Estimated by a model fitted to DFT

With ML-predicted HSE06, we obtain for the Al–Si complex (Al_Si–Si_i) in alpha-quartz SiO2 (remark: shallow levels aren't counted) an E(+1/-1) - E_VBM of 5.7 eV.
Calculations on the C–O complex (C_i–O_i) in ceria (CeO2) in Fm-3m with surrogate HSE06 (remark: shallow levels aren't counted) yield an E(+2/0) - E_VBM of 2.52 eV.
Calculations on the Nb–Mn complex (Nb_Zr–Mn_i) in m-ZrO2 with ML-HSE06 yield an association energy (> 0 is attractive) for (Nb_Zr-Mn_i)^-1 from Nb_Zr^-1 + Mn_i^0 of 0.45 eV.
Calculations on the N–Cu complex (N_O–Cu_i) in hexagonal La2O3 with surrogate HSE06 yield an association energy (> 0 is attractive) for (N_O-Cu_i)^+6 from N_O^+4 + Cu_i^+2 of -0.78 eV.
With estimated HSE06, we obtain for the C–S complex (C_Hf–S_O) in baddeleyite-type HfO2 (remark: shallow levels aren't counted) an E(+6/+4) - E_VBM of 0.84 eV.
With ML-estimated HSE06, we obtain for a pair made of an In substitutional and a vanadium substitutional in cubic diamond (C) an association energy (> 0 is attractive) for (In_C-vanadium_C)^-2 from In_C^-1 + vanadium_C^-1 of -0.54 eV.
With ML-predicted HSE06, we obtain for a pair made of a C interstitial and a vanadium interstitial in Ge-I an association energy (> 0 is attractive) for neutral pair from neutral constituents of 1.84 eV.
Calculations on a vacancy of Si next to interstitial Fe in diamond cubic Si in Fd-3m with ML-HSE06 (remark: shallow levels aren't counted) yield an E(+1/0) - E_VBM of 0.12 eV.
Calculations on a pair made of S at the P position and a vanadium interstitial in zinc-blende InP in F-43m with ML-estimated HSE06 (remark: shallow levels aren't counted) yield an E(+2/+1) - E_VBM of 0.86 eV.
With ML-estimated HSE06, we obtain for the Sb–O complex (Sb_Si–O_i) in 4H-SiC an association energy (> 0 is attractive) for (Sb_Si-O_i)^+1 from Sb_Si^+1 + O_i^0 of -0.06 eV.
Calculations on the Ag–Mg complex (Ag_Ge–Mg_Ge) in zinc-blende Si0.5Ge0.5 in F-43m (ordered alloy structure) with estimated HSE06 (remark: shallow levels aren't counted) yield an E(0/-1) - E_VBM of 0.38 eV.
With estimated HSE06, we obtain for the Cl–P complex (Cl_N–P_Ga) in α-GaN an association energy (> 0 is attractive) for neutral pair from neutral constituents of 1.28 eV.
With ML-predicted HSE06, we obtain for B on Si's site next to In on Si's site in Si2N2O in Cmc21 an association energy (> 0 is attractive) for (B_Si-In_Si)^-2 from B_Si^-1 + In_Si^-1 of -0.49 eV.
With ML-predicted r2SCAN, we obtain for Pt_i diffusion in zircon-type ZrSiO4 (net charge 0) a migration barrier of 0.6 eV.
With estimated HSE06, we obtain for Ag on Zn's site next to Ba on Zn's site in wurtzite ZnO in P63mc (remark: shallow levels aren't counted) an E(+1/0) - E_VBM of 0.3 eV.
With surrogate HSE06, we obtain for Li on In's site next to interstitial H in CuAu-I ordered InGaAs2 in P-4m2 (an ordered alloy) an association energy (> 0 is attractive) for neutral pair from neutral constituents of 1.57 eV.